Estimated by a model fitted to DFT

Calculations on a single Cr interstitial as a nearest neighbour of a vacancy left by a missing Si atom in silicon with ML-HSE06 yield a binding energy evaluated at the valence band's top of 1.76 eV. With surrogate r2SCAN, we obtain for interstitial Zr, q = +2 in La2O3 (space group P-3m1) (hexagonal) a kinetic barrier to long-range diffusion of 1.62 eV. Calculations on the C_N-Na_Al pair in wurtzite AlN with ML-HSE06 (remark: shallow levels aren't counted) yield a transition level for +5/+4 relative to the VBM of 0.29 eV. With ML-estimated HSE06, we obtain for interstitial Mn diffusion in TiO2 (space group I41/amd) (anatase, charge 0) a migration energy of 0.9 eV. With ML-HSE06, we obtain for a nearest-neighbor pair of Si replacing a N atom and an As_N substitution in β-Si3N4 (space group P63/m) a binding energy of the complex formed via As_N(0) + Si_N(+1) → As_N–Si_N(+1) of 0.97 eV. Calculations on a N interstitial beside a H atom at an interstitial site in tetragonal SrTiO3 with ML-predicted HSE06 yield a binding energy (positive if they attract) (between neutral defects) of 1.52 eV. With ML-estimated HSE06, we obtain for Ba on Hf's site next to a vacancy of Hf in monoclinic HfO2 a fixed-charge binding energy (q = -6) of -0.52 eV. With ML-HSE06, we obtain for the F_As-P_Ga pair in zinc-blende GaAs (space group F-43m) a pair binding energy for a Fermi level at mid-gap of 1.36 eV.